Predictions of a model fitted to DFT for materials that may not exist (not calculations).

We ran ML-r²SCAN shifted to the HSE06 gap on La2In4Ag6Te3S9 in P63mc and found that its efficiency of an ideal solar cell 0.5 μm thick by direct absorption is 25.7 %.
We ran ML-r²SCAN+rVV10 shifted to the HSE06 gap on O5H8N2S in Pbcn and found that its efficiency of an ideal solar cell 0.5 μm thick by direct absorption is 0.0 %.
When monoclinic C13H13N3O4 in Pc is calculated with ML-r²SCAN+rVV10, the predicted least direct gap slope with log volume is 0.95 eV.
When a v(Se)^0 center in tetragonal Hg2SnSe4 in I-4 is calculated with ML-r²SCAN+rVV10, the change of the net moment by a vacancy is 0.002 μB.
When AgAlO2 in I-42d is calculated with ML-r²SCAN shifted to the HSE06 gap, the efficiency of an ideal solar cell 0.5 μm thick by direct absorption is 4.8 %.
When tetragonal Ba2InBi3Se6S2 in I4mm is calculated with ML-DFT-r2SCAN, the largest clamped film e31f is 0.39 C/m².
We ran ML-DFT-r2SCAN on orthorhombic Co2TlSiSe2S2 in Fmm2 (temp. 300 K) and found that its frequency below which heat is carried (50%) is 70.1 cm-1.
When triclinic C10H12BrFO4 in P-1 is calculated with ML-r²SCAN + spin-orbit coupling, the conduction spin splitting is 0.0 meV.
We ran ML-DFT-r2SCAN on orthorhombic Sn3W(AsO4)6 in Cmc21 and found that its distance to the next conduction band is 0.03 eV.
When triclinic CsIn2AcI6 in P-1 is calculated with ML-r²SCAN+rVV10, the Debye temperature of the mean phonon frequency is 125 K.
When tetragonal La2TiSe in P4/mmm is calculated with ML-r²SCAN+rVV10, the states at Fermi level is 0.68 per eV per atom.
We ran ML-r²SCAN+rVV10 on the PtSe2 (0001)/ThNi2 (10-11) interface and found that its shortest distance across is 2.33 Å.
When tetragonal TiTaZn6 in P4/mmm is calculated with ML-DFT-r2SCAN, the mean sound speed is 3.07 km/s.
When Mg4CuSe3 in P4/mmm is calculated with ML-DFT-r2SCAN, the rms Fermi velocity is 7.09 ×10⁵ m/s.
We ran ML-DFT-r2SCAN on tetragonal BaGa4Al3 in P4/mmm and found that its reflectance (dip in reflectance) is 61.7 %.
When tetragonal Ge4P(P2)3 in P4mm is calculated with ML-PBE0, the volume is 22.0 Å³ per atom.